Surrogate-model predictions

## polar orthorhombic hafnium oxide, interstitial ruthenium (Ru_i) diffusion, 4+ charge state
ML-predicted r2SCAN results
migration barrier: 2.99 eV